At the ML-HSE level, In<sub>2</sub>TeSe<sub>2</sub>S<sub>2</sub> (C2, #5) shows an ε<sub>inf</sub> of 7.4.